Read every value below as a machine-learned estimate of what the stated method would give, not as a calculation or measurement. Some random noise has been added.

The ML-r2SCAN data give the segregation energy for one Cr atom in an interstitial position sitting between the YCu2 film and the Si(111) surface (remark: an idealized interface) as -1.6 eV.
What does ML-r2SCAN give for the interface segregation energy (referenced to the dopant inside the semiconductor, negative if the best interface site attracts it) of substitutional P on the Si site at the junction of Y3Ge5 (AlB2 type with ordered vacancies) and Si(111) (remark: an idealized interface)? about -0.5 eV.
The ML-r2SCAN number for the interface segregation energy of the F_i defect at the plane of contact between amorphous La2O3 and Ge(001) (remark: an idealized interface; a learned potential made the glass) is -2.7 eV.
In the case of substitutional Be on the Si site at the interface that SiGe(001) forms with MgY (relaxed from COD 1539461) (remark: an idealized interface), the segregation energy (final minus initial energy as the dopant leaves the semiconductor interior for the best interface site) from ML-r2SCAN is -1.1 eV.
Note that the ML-r2SCAN interface segregation energy (lowest-energy interface site minus semiconductor bulk site) for an extra W atom between lattice sites at the Pt/Si(110) interface (remark: an idealized interface) is -1.85 eV.
The predicted interface segregation energy for one N atom in an interstitial position at the interface that Si(001) forms with TiGa3 (remark: an idealized interface), using ML-r2SCAN, is -1.7 eV.
Q: What is the ML-r2SCAN segregation energy (minimum dopant energy over interface sites minus its energy within the semiconductor) for Ni on Si(001) with interstitial Zr at the interface (remark: an idealized interface)? A: -3.7 eV.
Next is VGe2 on Si(110) with the Al-on-Si substitution at the interface (remark: an idealized interface), where ML-r2SCAN puts the dopant segregation energy (best interface site relative to the semiconductor interior, negative if the interface is preferred) at -1.5 eV.
The ML-r2SCAN functional places the segregation energy (final minus initial energy as the dopant leaves the semiconductor interior for the best interface site) for Al occupying one Si site at the interface of Si(111) with an overlayer of Os (hcp) (remark: an idealized interface) at -1.3 eV.
The ML-r2SCAN functional places the best-site segregation energy for an interface between FeGe and Ge(001) containing one Li atom in an interstitial position (remark: an idealized interface) at -0.6 eV.
Within the ML-r2SCAN approximation, the interfacial segregation energy for ScAl3 on Si(110) with the Cl_i defect at the interface (remark: an idealized interface) takes the value -3.73 eV.
When the Nb_i defect where NiGe meets Si(001) (remark: an idealized interface) is treated with ML-r2SCAN, the bulk-to-interface segregation energy is -1.9 eV.
We consider the GdSi (FeB type)/Ge(110) interface with Ga occupying one Ge site (remark: an idealized interface), for which the ML-r2SCAN dopant segregation energy (positive if the dopant prefers the semiconductor interior to every interface site) is about -0.5 eV.
